Estimates, from a fitted model

Columns: ML-estimated highest zone-centre phonon frequency [cm⁻¹]; ML-estimated thermal conductivity [W/(cm K)]; ML-estimated Debye temperature [K]
As<sub>2</sub>Te<sub>6</sub>Ti<sub>3</sub> 272, 0.0117, 224
cubic Ca<sub>0.81</sub>Eu<sub>0.19</sub>B<sub>6</sub> (space group Pm-3m) 1297, 0.188, 776
BaCsBr<sub>3</sub> 130, 0.0061, 142
Gd<sub>2</sub>Mn<sub>0.96</sub>Ca<sub>0.04</sub>TiO<sub>6</sub> 704, 0.0217, 449
Si<sub>0.92</sub>Al<sub>0.08</sub>O<sub>1.984</sub>H<sub>0.019</sub> 1240, 0.052, 629
Cd2ScFeO5 664, 0.0495, 415
Al3H42Mg6NaO38S2 3626, 0.0155, 497
TiFeBi0.83Sm0.17PbO6 712, 0.0161, 330